Machine-learning estimates, not calculations

Q: What does ML-r2SCAN+rVV10 give for rock-salt LiF (100) covered by monoclinic Al2O3 (100)?
A: The ideal work of separation is 1.3 J/m^2.

Q: What does ML-r2SCAN+rVV10 give for cubic ScPd3 (100) covered by anti-ThCr2Si2-type Gd2BiO2 (101)?
A: The ideal work of separation is 1.9 J/m^2.

Q: What does ML-r2SCAN+rVV10 give for antifluorite K2Te (111) covered by loellingite FeAs2 (010)?
A: The ideal work of separation is 0.3 J/m^2.

Q: What does ML-r2SCAN+rVV10 give for cubic Si (111) covered by hexagonal PbI2 (0001) [4H polytype]?
A: The ideal work of separation is 0.5 J/m^2.

Task: estimate the ML-r2SCAN+rVV10 result for cubic Rb2Se (111) covered by cubic ScPd3 (100) (remark: this method failed a lab check: work of separation).
Answer: ideal work of separation 0.8 J/m^2

Q: What does ML-r2SCAN+rVV10 give for Pt (001) in contact with Nb2C (0001) (anti-CdI2 structure) (remark: this method has passed no lab check, and failed one on pairs that react)?
A: The ideal work of separation is 6.6 J/m^2.

Task: estimate the ML-r2SCAN+rVV10 result for fcc Cu (100) covered by hexagonal NiSb (10-11).
Answer: ideal work of separation 2.5 J/m^2

Task: estimate the ML-r2SCAN+rVV10 result for R-3m CdCN2(01-12) on Cmc21 Bi2SiO5(100).
Answer: ideal work of separation 0.9 J/m^2